However they are worded, all statements below give machine-learned estimates of the named method's results, not calculations or measurements. Some random noise has been added.

The ML-DFT (r2SCAN) best-site segregation energy (interface minus semiconductor interior) for an interstitial Au atom sitting between the Mo film and the SiGe (100) surface (remark: an idealized interface) is -3.11 eV.
The ML-DFT (r2SCAN) value of the solute segregation energy (energy with the dopant at its preferred interface site less that with it in the semiconductor) for the Ti_i defect at an interface site in the VGe2/Si (111) stack (remark: an idealized interface) is -2.0 eV.
Result for substitutional Al at the interface of Si (110) with an overlayer of Lu (remark: an idealized interface), ML-DFT (r2SCAN) level, interface segregation energy (referenced to the dopant inside the semiconductor, negative if the best interface site attracts it): -1.1 eV.
Density functional theory with ML-DFT (r2SCAN) puts the best-site segregation energy for one O atom in an interstitial position at the interface of TiPdGe on SiGe (100) (remark: an idealized interface) at -0.8 eV.
In the case of one Ru atom in an interstitial position where La2Ni3 meets Si (110) (remark: an idealized interface), the segregation energy per dopant atom from ML-DFT (r2SCAN) is about -2.1 eV.
In ML-DFT (r2SCAN), the interfacial dopant segregation energy associated with a single Zn interstitial at the interface of Mo3Ge on Si (100) (remark: an idealized interface) is -2.29 eV.
The ML-DFT (r2SCAN) result for the segregation energy (minimum dopant energy over interface sites minus its energy within the semiconductor) of a substitutional Ge atom where amorphous Al0.6Si0.4O1.7 meets Si (100) (remark: an idealized interface; a learned potential made the glass) is about -0.4 eV.
The ML-DFT (r2SCAN) data give the interface segregation energy (lowest-energy interface site minus semiconductor bulk site) for the NiGe/Si (110) heterointerface hosting interstitial Ni (remark: an idealized interface) as about -1.17 eV.
Here the segregation energy (energy change on moving the dopant from inside the semiconductor to its most stable interface site) for CaSi on SiGe (100) with interstitial W at the interface (remark: an idealized interface) is given by ML-DFT (r2SCAN) as about -1.3 eV.
As for the LaSi/Ge (110) interface with substitutional Ga on the Ge site (remark: an idealized interface), the interfacial segregation energy (energy at the preferred interface site, taking the semiconductor interior as zero) with ML-DFT (r2SCAN) comes out at about -0.57 eV.
Note on an extra Cu atom between lattice sites at the Si (100) face beneath a layer of Cd (remark: an idealized interface): minimum segregation energy (interface minus semiconductor interior, at the most favourable site) with ML-DFT (r2SCAN) is about -1.4 eV.
We consider interstitial Mo at the interface of Mo3Ge on Si (110) (remark: an idealized interface), for which the ML-DFT (r2SCAN) interface segregation energy (lowest-energy interface site minus semiconductor bulk site) is -2.7 eV.
This section concerns one S atom in place of a host Ge atom at the buried interface of V-covered Ge (110) (remark: an idealized interface), whose best-site segregation energy in ML-DFT (r2SCAN) is -3.6 eV.
Our ML-DFT (r2SCAN) estimate of the solute segregation energy (energy with the dopant at its preferred interface site less that with it in the semiconductor) for the Co/Ge (110) interface with a single Ru interstitial (remark: an idealized interface) is -3.2 eV.
